Surrogate-model predictions

At the estimated HSE06 level, an interstitial H atom paired with a Na atom occupying a Hf lattice site in hafnium dioxide (Pca21) (remark: shallow levels aren't counted) shows a (2+/+) thermodynamic transition level above the valence band edge of 0.5 eV.
At the ML-HSE06 level, a Sb atom occupying an Al lattice site paired with a F atom occupying an As lattice site in aluminium arsenide (remark: shallow levels aren't counted) shows a (+/0) thermodynamic transition level above the valence band edge of 0.96 eV.
According to ML-HSE06, Ca on Si's site next to Zn on Si's site in β-Si3N4 (P63/m) (remark: shallow levels aren't counted) has a (2−/3−) thermodynamic transition level above the valence band edge of 2.4 eV.
At the surrogate HSE06 level, a N atom occupying a Ge lattice site paired with a B atom occupying a Ge lattice site in zinc-blende Si0.5Ge0.5 (F-43m) (long-range-ordered alloy) (remark: shallow levels aren't counted) shows a (−/2−) thermodynamic transition level above the valence band edge of 1.04 eV.
According to surrogate HSE06, a Zn atom occupying an Al lattice site paired with a S atom occupying an O lattice site in alpha-aluminium oxide (remark: shallow levels aren't counted) has a (0/−) thermodynamic transition level above the valence band edge of 2.35 eV.
According to ML-predicted HSE06, a Si atom occupying a W lattice site paired with a Nb atom occupying a W lattice site in 2H-tungsten(IV) selenide (P63/mmc) (remark: shallow levels aren't counted) has a (−/2−) thermodynamic transition level above the valence band edge of 0.88 eV.
According to ML-estimated HSE06, an interstitial Cl atom paired with an In atom occupying a Ti lattice site in rutile titanium(IV) oxide (P42/mnm) (remark: shallow levels aren't counted) has a (−/2−) thermodynamic transition level above the valence band edge of 2.88 eV.
According to surrogate HSE06, an interstitial H atom paired with a Re atom occupying an In lattice site in indium monophosphide (remark: shallow levels aren't counted) has a (3+/2+) thermodynamic transition level above the valence band edge of 0.17 eV.